These calculated values have been blurred a little, so none is exact.

For Ni2Si on AlSb(001) (remark: this method failed a lab check: a barrier's change between two contacts on one III–V crystal; this method failed a lab check: a barrier's change between two nitrides or other such compounds on Si or Ge), the Φ$_{Bp}$ at the approximate r2SCAN with HSE06 band edges level of theory is 0.29 eV.
Estimated vacancy formation energy (E$_{vf}$) for vacancy-mediated Re diffusion on the Ir sublattice in Ir (Fm-3m, fcc) (approximate r2SCAN): 1.6 eV.
For the activation barrier for migration along the (0 1 0) plane (upper bound) of In migration by the interstitial mechanism in HfO2 (Pca21, polar orthorhombic, charge +3) (remark: r2SCAN's barrier changed by +0.53 eV from the smaller supercell to the larger, so it may not be converged in the cell's size), approximate r2SCAN yields about 2.1 eV.
If approximate r2SCAN+rVV10 is used for the ZrSiS/monolayer PtSe$_2$ contact, the resulting unrelaxed work of adhesion is about 0.28 J m⁻².
The predicted VBO (film relative to the substrate) for the CaF$_2$(111)/rhombohedral GeTe(11-20) heterointerface, using approximate r2SCAN+rVV10 with HSE06 band edges, is about -5.73 eV.
